Machine-learning estimates for real and hypothetical materials.

With ML-r2SCAN, quasi-harmonic to first order, we obtain for Sr2MgAl2 [Immm] an αV/3 at room temperature (r2SCAN) of 17 10⁻⁶/K.
Calculations on the (010) RuTe2Th3 surface [Cmcm] with ML-r2SCAN+rVV10 yield a work function Φ of 3.6 eV.